Estimates for ideal, clean interfaces

Task: estimate the surrogate r2SCAN+rVV10 result for Sr (10-11) [P63/mmc] on a GaN (10-10) [P63mc] substrate (remark: this method failed a lab check: work of separation).
Answer: work of separation per unit area 1.8 J m-2

Task: estimate the surrogate r2SCAN+rVV10 result for Sb (0001) [R-3m] on a TiSi2 (111) [Fddd] substrate.
Answer: work of separation per unit area 0.8 J m-2

Q: What does surrogate r2SCAN+rVV10 give for FeNi (001) [P4/mmm] on a Mo2C (101) [Pbcn] substrate?
A: The work of separation per unit area is 4.3 J m-2.

Q: What does surrogate r2SCAN+rVV10 give for F-43m ScNiSb(110) on R-3m CsICl2(01-12)?
A: The work of separation per unit area is 2 J m-2.

Task: estimate the surrogate r2SCAN+rVV10 result for Cu (110) [Fm-3m] on a Ba3SnO (110) [Pm-3m] substrate.
Answer: work of separation per unit area 1.3 J m-2

Q: What does surrogate r2SCAN+rVV10 give for W (111) [Pm-3n] on a PrMg2 (111) [Fd-3m] substrate?
A: The work of separation per unit area is 3.5 J m-2.

Task: estimate the surrogate r2SCAN+rVV10 result for FePt (100) [P4/mmm] on a ZrW2 (110) [Fd-3m] substrate.
Answer: work of separation per unit area 5.9 J m-2

Task: estimate the surrogate r2SCAN+rVV10 result for Bi2Te3 (0001) [R-3m] on a B (10-11) [R-3m] substrate.
Answer: work of separation per unit area 1.6 J m-2

Q: What does surrogate r2SCAN+rVV10 give for V (100) [Im-3m] on a Nb21S8 (110) [I4/m] substrate?
A: The work of separation per unit area is 4.5 J m-2.

Q: What does surrogate r2SCAN+rVV10 give for Tm (0001) [P63/mmc] on a Sb2TeSe2 (0001) [R3m] substrate (remark: this method failed a lab check: work of separation)?
A: The work of separation per unit area is 2.1 J m-2.

Task: estimate the surrogate r2SCAN+rVV10 result for P21/m Pt6Si5(001) on Fm-3m SrS(100) (remark: this method failed a lab check: work of separation).
Answer: work of separation per unit area 1 J m-2

Q: What does surrogate r2SCAN+rVV10 give for Pnnm Pd2B(010) on Fd-3m C(100) (remark: this method failed a lab check: work of separation)?
A: The work of separation per unit area is 4.3 J m-2.

Q: What does surrogate r2SCAN+rVV10 give for P21/c Co2Al9(001) on I4/mmm Gd2BiO2(001)?
A: The work of separation per unit area is 2.1 J m-2.

Q: What does surrogate r2SCAN+rVV10 give for LaCuOS (101) [P4/nmm] on a BaCl2 (001) [Pnma] substrate?
A: The work of separation per unit area is 0.6 J m-2.

Task: estimate the surrogate r2SCAN+rVV10 result for BaNbO3 (100) [Pm-3m] on a TiAl (101) [P4/mmm] substrate.
Answer: work of separation per unit area 2.2 J m-2

Q: What does surrogate r2SCAN+rVV10 give for Be (0001) [P63/mmc] on a Sr2TiO4 (001) [I4/mmm] substrate (remark: this method failed a lab check: work of separation)?
A: The work of separation per unit area is 1.3 J m-2.